Machine-learning estimates, not calculations

At the ML-predicted HSE level, Mg on Zr's site next to interstitial Ni in monoclinic ZrO2 [P21/c] shows a pair binding energy for (Mg_Zr–Ni_i) (q = +1) from Mg_Zr (q = -1) + Ni_i (q = +2) (positive means attraction) of 2.02 eV.

At the ML-HSE level, B on Si's site next to Zn on Si's site in α-quartz SiO2 [P3221] shows a pair binding energy for (B_Si–Zn_Si) (q = 0) from B_Si (q = 0) + Zn_Si (q = 0) (positive means attraction) of 1.55 eV.

At the surrogate HSE level, the (Ni_i–Cu_Hf) defect complex in monoclinic HfO2 [P2_1/c] shows a pair binding energy for EF = Ev + Eg/2 (positive means attraction) of 2.15 eV.